These calculated values have been blurred a little, so none is exact

## HZO (HfZrO4) [Pc, no. 7], complex of H in an interstitial position and an O self-interstitial, ordered arrangement of the alloy atoms
approximate HSE06 results
transition level above valence band (+2/+1): 0.52 eV